ML estimates for possibly hypothetical materials (not calculations)

ML-r2SCAN predicts that orthorhombic Mg15SnSe8S8 in Fmm2 has a modulus of rigidity (G) of 20.9 GPa.